Rough figures, taken from calculations and perturbed at random

silicon, Ni–B defect pair (Ni_i–B_Si); approximate hybrid DFT (HSE06); binding energy E_b (isolated defects minus complex) for B_Si (q = -1) + Ni_i (q = 0) + h⁺ -> (B_Si–Ni_i) (q = 0) 0.84 eV
monoclinic hafnium oxide (P21/c), Li–Sc defect pair (Li_i–Sc_Hf); approximate hybrid DFT (HSE06); binding energy E_b (isolated defects minus complex) for Sc_Hf (q = -1) + Li_i (q = +1) -> (Sc_Hf–Li_i) (q = 0) 0.91 eV
4H-SiC (P63mc), Ga on Si's site next to vanadium (V, which isn't a vacancy) on Si's site; approximate hybrid DFT (HSE06); binding energy E_b (isolated defects minus complex) for neutral defects 1.75 eV
α-Al2O3 (R-3c), Hf on Al's site next to N on O's site; approximate hybrid DFT (HSE06); binding energy E_b (isolated defects minus complex) for Hf_Al (q = -1) + N_O (q = -1) -> (Hf_Al–N_O) (q = -2) 0.02 eV